Estimated by a model fitted to DFT

Pm-3m HoRh(111)/Pm-3m CsCl(110) interface by ML-predicted r2SCAN+rVV10 (remark: this method failed a lab check: work of separation) => work per unit area to separate the interface into two free surfaces 0.68 J/m²
Pnma Nb2C(201)/Fm-3m TiN(100) interface by ML-predicted r2SCAN+rVV10 => work per unit area to separate the interface into two free surfaces 3.34 J/m²
R-3m Pt2Te3(0001)/P-3m1 Pd3P2S8(0001) interface by ML-predicted r2SCAN+rVV10 (remark: this method failed a lab check: work of separation) => work per unit area to separate the interface into two free surfaces 0.16 J/m²
Pnma Cr3C2(001)/Fd-3m LaRh2(111) interface by ML-predicted r2SCAN+rVV10 => work per unit area to separate the interface into two free surfaces 3.11 J/m²
P2_1/m ZrS3(001)/F-43m CuCl(110) interface by ML-predicted r2SCAN+rVV10 => work per unit area to separate the interface into two free surfaces 0.53 J/m²
I4/mmm In(110)/P-62m TaN(11-20) interface by ML-predicted r2SCAN+rVV10 => work per unit area to separate the interface into two free surfaces 1.14 J/m²
R-3c TeO3(0001)/R-3m Sr3V2O8(0001) interface by ML-predicted r2SCAN+rVV10 => work per unit area to separate the interface into two free surfaces 1.13 J/m²
Pnma FeB(210)/F-43m CdS(100) interface by ML-predicted r2SCAN+rVV10 (remark: this method failed a lab check: work of separation) => work per unit area to separate the interface into two free surfaces 1.47 J/m²